# A fitted model's guesses for materials that may not exist (not simulated directly)

crystal	symmetry	case	functional	surface energy [J/m2]
(100)-oriented antiperovskite Ca3PN surface	Pnma, no. 62	-	ML-r²SCAN	0.91
(332)-oriented AlGa8As9 surface	I-4m2, no. 119	-	ML-r2SCAN+rVV10	0.96
(40-3)-oriented VSe2Cl surface	C2/m, no. 12	-	ML-r2SCAN+rVV10	0.20
(100)-oriented TaAgSr2O6 surface	C2/c, no. 15	-	ML-GGA-PBEsol	0.90
(11-20)-oriented InRhZr surface	P-62m, no. 189	-	ML-r²SCAN	1.62
Sc2GaC	P63/mmc	(20-21) surface	ML-r²SCAN	1.23
YIr4Sn6	I-42m	(110) surface	ML-r²SCAN	1.17
(11-20)-oriented Mn3Ta surface	P3m1, no. 156	-	ML-r²SCAN	2.28